{"formula": "RbMn2CuF9", "sg": "P63/mmc, no. 194", "case": "absolute temperature 300 K", "xc": "ML-r²SCAN+U", "percentage contribution of four-phonon processes to the scattering of heat-carrying phonons": 17.8}
{"formula": "Li8Mo3SO12", "sg": "Pcca, no. 54", "xc": "ML-r²SCAN + SOC", "linear spin-splitting coefficient of the conduction band [eV Å]": 0.0000}